Predictions of a model fitted to DFT for possibly hypothetical materials

We ran ML-DFT-r2SCAN on Bi4La5BO15 [P1, no. 1] and found that its predicted bandgap energy is 2.6 eV. We ran ML-r2SCAN with HSE06 band edges on Te on F's site in Ba2CdF6 [I4/mmm] (remark: further charges may be stable) and found that its (0/+1) thermodynamic transition level above the valence band edge is 3.0 eV. We ran ML-DFT-HSE06 on NaLi3SiO4 [I41/a] and found that its predicted bandgap energy is 6.5 eV. When W2UK2O10 [Pnma, no. 62] is calculated with ML-DFT-r2SCAN, the low-frequency dielectric constant is 16. We ran ML-r2SCAN+rVV10 on CoAl(110) bonded to tetragonal zirconia-structured ZrO2(101) (remark: this method failed a lab check) and found that its interface separation energy is 1.4 J m-2. When BaGeTeO6 [P312] is calculated with ML-DFT-r2SCAN, the electronic contribution to the dielectric constant is 3.2. When bilayer CrTe2 is calculated with ML-r2SCAN+rVV10 (remark: this method failed a lab check), the separation energy per unit area is 0.51 J m-2. When BaNa4P2 [R-3m, no. 166] is calculated with ML-DFT-r2SCAN, the hole effective mass mp* is 1.2 m_e. We ran ML-DFT-r2SCAN on AlCuKF6 [Pnma, no. 62] and found that its compression modulus is 54 GPa. We ran ML-r2SCAN+rVV10 on Ba8PdN2 [C2/m] and found that its predicted bandgap energy is 0.0 eV. We ran ML-DFT-r2SCAN on Hf7PbO16 [P1, no. 1] and found that its compression modulus is 196 GPa. When Tl3KSe2 [C2/m, no. 12] is calculated with ML-r2SCAN+rVV10, the conduction-band effective mass is 0.4 m_e. When Nb8Co8BeSr15O48 [I4mm, no. 107] is calculated with ML-r2SCAN+U+rVV10, the compression modulus is 179 GPa. When amorphous Al97Ge3 oxide is calculated with ML-r2SCAN with HSE06's shift (remark: a learned potential made the glass; this method failed a lab check), the predicted optical gap E_opt from Tauc extrapolation is 5.3 eV. When AlNiS2O7 [Pmn21] is calculated with ML-DFT-r2SCAN (remark: without LO-TO splitting), the highest Γ-point phonon frequency is 1220 1/cm. We ran ML-DFT-HSE06 on W vacancy in RbTaW6S14 [P1] (remark: further charges may be stable) and found that its (-1/0) thermodynamic transition level above the valence band edge is 0.7 eV. When amorphous Si46Mg37B17 oxide is calculated with ML-r2SCAN with HSE06's shift (remark: a learned potential made the glass; this method failed a lab check), the predicted optical gap E_opt from Tauc extrapolation is 6.3 eV. We ran ML-DFT-HSE06 on Al4NiIn6SiO18 [I4/mmm, no. 139] and found that its predicted bandgap energy is 3.0 eV. When a (10-10) slab of TaCrCu2O4 [P-3m1, no. 164] is calculated with ML-RPBE, the RPBE adsorption energy of N is 0.9 eV. When FeCd4Ge2S7 [C2, no. 5] (T = 300 K) is calculated with ML-DFT-r2SCAN, the lattice thermal conductivity without isotope scattering is 2.6 W/mK. We ran ML-PBEsol+U on FeVO4 [Cmmm] and found that its low-frequency dielectric constant is 148. When Sr8Zn7CrPt8 [P-6m2] is calculated with ML-DFT-r2SCAN, the shear modulus G is 27 GPa. When BaCaCdAg3As4 [C2/m] is calculated with ML-DFT-r2SCAN, the predicted bandgap energy is 0.0 eV. We ran ML-DD-RSH-CAM on N on the O site (N_O) in MgSrP3O2N5 [P21/c, no. 14] (remark: further charges may be stable) and found that its (-1/0) thermodynamic transition level above the valence band edge is 1.9 eV.